orthorhombic VSi2Mo2AsO13 [Cmm2] was studied in ML-r2SCAN+U (remark: without LO-TO splitting), where its highest phonon wavenumber at q = 0 (without LO–TO splitting) equals 980 cm⁻¹.
cubic Mg6GeO8 [Fm-3m] was studied in ML-r2SCAN meta-GGA (remark: without LO-TO splitting), where its highest phonon wavenumber at q = 0 (without LO–TO splitting) equals 637 cm⁻¹.
tetragonal BaScSe2F [P4/mmm] was studied in ML-r2SCAN meta-GGA (remark: without LO-TO splitting), where its highest phonon wavenumber at q = 0 (without LO–TO splitting) equals 371 cm⁻¹.
Within ML-r2SCAN meta-GGA, monoclinic Mg3Al4Zn6Ga2Se18 [P21/c] (remark: without LO-TO splitting) is found to have a highest phonon wavenumber at q = 0 (without LO–TO splitting) of 400 cm⁻¹.
rhombohedral KLi4UPaSn2S9 [R-3] was studied in ML-r2SCAN+rVV10 (remark: without LO-TO splitting), where its highest phonon wavenumber at q = 0 (without LO–TO splitting) equals 362 cm⁻¹.
Within ML-r2SCAN+rVV10, trigonal Hf4U2Sb2CS7 [P3m1] (remark: without LO-TO splitting) is found to have a highest phonon wavenumber at q = 0 (without LO–TO splitting) of 553 cm⁻¹.
K2CaPaSe4 [P2/m] was studied in ML-r2SCAN+rVV10 (remark: without LO-TO splitting), where its highest phonon wavenumber at q = 0 (without LO–TO splitting) equals 217 cm⁻¹.
Within ML-r2SCAN meta-GGA, orthorhombic iron cobalt boride FeCoB2 [Pmmn] (remark: without LO-TO splitting) is found to have a highest phonon wavenumber at q = 0 (without LO–TO splitting) of 783 cm⁻¹.